Estimates for ideal, clean interfaces

- Zr(0001) [P63/mmc] on top of ScTe(10-11) [P63/mmc]: surrogate r2SCAN+rVV10 work per unit area to separate the interface into two free surfaces 2.36 J/m^2
- Fm-3m Co2FeAl(110) on Cmce CoGe2(201): surrogate r2SCAN+rVV10 work per unit area to separate the interface into two free surfaces 3.67 J/m^2
- Ru5Si3(010) [Pbam] on top of Ca(100) [Fm-3m]: surrogate r2SCAN+rVV10 work per unit area to separate the interface into two free surfaces 2.82 J/m^2
- Cu3TaS4(100) [P-43m] on top of ZnO(11-20) [P63mc]: surrogate r2SCAN+rVV10 work per unit area to separate the interface into two free surfaces 1.11 J/m^2
- P63/mmc Pt2B(10-10) on Pm-3m BaNbO3(111): surrogate r2SCAN+rVV10 work per unit area to separate the interface into two free surfaces 3.53 J/m^2
- FeAl3Si2(100) [Pbcn] on top of Pa(101) [I4/mmm]: surrogate r2SCAN+rVV10 work per unit area to separate the interface into two free surfaces 3.3 J/m^2
- MoSe2(0001) [P63/mmc] on top of PbSe(111) [Fm-3m]: surrogate r2SCAN+rVV10 work per unit area to separate the interface into two free surfaces 0.28 J/m^2
- P6/mmm VB2(10-12) on Fm-3m Co2MnSn(100): surrogate r2SCAN+rVV10 work per unit area to separate the interface into two free surfaces 5.02 J/m^2
- NiGe(001) [Pnma] on top of MnIr(112) [P4/mmm]: surrogate r2SCAN+rVV10 work per unit area to separate the interface into two free surfaces 3.38 J/m^2
- CuZn(110) deposited on Al-terminated 211 MAX-type Nb2AlC(0001): surrogate r2SCAN+rVV10 (remark: this method has passed no lab check, and failed one on pairs that react) reversible work per unit area to separate the interface into two free surfaces 2.92 J/m^2
- Fm-3m ThP(100) on Amm2 BaTiO3(010): surrogate r2SCAN+rVV10 (remark: this method failed a lab check: work of separation) work per unit area to separate the interface into two free surfaces 1.56 J/m^2
- PtSi(101) [Pnma] on top of InP(111)B [F-43m]: surrogate r2SCAN+rVV10 (remark: this method failed a lab check: work of separation) work per unit area to separate the interface into two free surfaces 1.71 J/m^2
- Cs2PtCl6(110) [Fm-3m] on top of BaSnO3(110) [Pm-3m]: surrogate r2SCAN+rVV10 work per unit area to separate the interface into two free surfaces 0.32 J/m^2
- P21/c As2Se3(010) on R-3m KErS2(10-14): surrogate r2SCAN+rVV10 work per unit area to separate the interface into two free surfaces 0.38 J/m^2
- CdAs2(100) [I4122] on top of Sc2O2S(0001) [P63/mmc]: surrogate r2SCAN+rVV10 work per unit area to separate the interface into two free surfaces 0.5 J/m^2
- Pm-3m CsPbCl3(100) on F-43m ZnS(100): surrogate r2SCAN+rVV10 work per unit area to separate the interface into two free surfaces 0.7 J/m^2
- TiGa3(101) [I4/mmm] on top of ZrTe(11-20) [P-6m2]: surrogate r2SCAN+rVV10 work per unit area to separate the interface into two free surfaces 1.97 J/m^2
- WC(10-10) [P-6m2] on top of NdCd(111) [Pm-3m]: surrogate r2SCAN+rVV10 work per unit area to separate the interface into two free surfaces 3.05 J/m^2
- W2C(101) [Pbcn] on top of PtCoO2(01-12) [R-3m]: surrogate r2SCAN+rVV10 work per unit area to separate the interface into two free surfaces 3.3 J/m^2
- ScRh3(100) [Pm-3m] on top of FePt(100) [P4/mmm]: surrogate r2SCAN+rVV10 work per unit area to separate the interface into two free surfaces 4.96 J/m^2
- TaS2(0001) [P63/mmc] on top of TaAs2(10-1) [C2/m]: surrogate r2SCAN+rVV10 work per unit area to separate the interface into two free surfaces 0.46 J/m^2
- PdGe(111) [Pnma] on top of HgIn(10-14) [R-3m]: surrogate r2SCAN+rVV10 work per unit area to separate the interface into two free surfaces 1.92 J/m^2
- Pd(110) [Fm-3m] on top of TiGa3(112) [I4/mmm]: surrogate r2SCAN+rVV10 work per unit area to separate the interface into two free surfaces 3.89 J/m^2
- Pm-3m TmAu(110) on I4/mcm Fe2B(001): surrogate r2SCAN+rVV10 work per unit area to separate the interface into two free surfaces 3.3 J/m^2
- DyH2(111) [Fm-3m] on top of GaSe(0001) [P63/mmc]: surrogate r2SCAN+rVV10 (remark: this method failed a lab check: work of separation) work per unit area to separate the interface into two free surfaces 0.83 J/m^2
- R-3m Y2C(0001) on Fm-3m PbSe(100): surrogate r2SCAN+rVV10 (remark: this method failed a lab check: work of separation) work per unit area to separate the interface into two free surfaces 2.24 J/m^2
- Pb2ZrTiO6(110) [I4mm] [perovskite (100)] on top of MgAl2O4(100) [Fd-3m]: surrogate r2SCAN+rVV10 work per unit area to separate the interface into two free surfaces 2.41 J/m^2
- SrAg5(0001) [P6/mmm] on top of TaTe4(100) [P4/mcc]: surrogate r2SCAN+rVV10 work per unit area to separate the interface into two free surfaces 1.16 J/m^2
- Co(10-10) [P63/mmc] on top of Bi2GeO5(100) [Cmc21]: surrogate r2SCAN+rVV10 (remark: this method failed a lab check: work of separation) work per unit area to separate the interface into two free surfaces 1.86 J/m^2
- Cu(100) [Fm-3m] on top of LaOS(111) [Cmce]: surrogate r2SCAN+rVV10 (remark: this method failed a lab check: work of separation) work per unit area to separate the interface into two free surfaces 1.16 J/m^2
- LaCuO3(11-20) [R-3c] on top of Ta2C(0001) [P-3m1]: surrogate r2SCAN+rVV10 work per unit area to separate the interface into two free surfaces 5.87 J/m^2
- Fm-3m Ca(110) on Fm-3m Ir(110): surrogate r2SCAN+rVV10 work per unit area to separate the interface into two free surfaces 3.74 J/m^2